formula; functional; remark; modulus of elasticity in tension [GPa]
Hf–Al–O–N glass (22.1 at.% Hf, 18.1 at.% Al, 36.5 at.% O and 23.3 at.% N); ML-r²SCAN+rVV10; a learned potential made the glass; 168
Hf31.3Ti2O66.7 glass; ML-r²SCAN+rVV10; a learned potential made the glass; 150
amorphous Si42Ti34Al24 oxide; ML-r²SCAN+rVV10; a learned potential made the glass; 84
GeTeSe glass (atomic ratio Ge:Te:Se = 22:20:58); ML-r²SCAN+rVV10; a learned potential made the glass; 14.9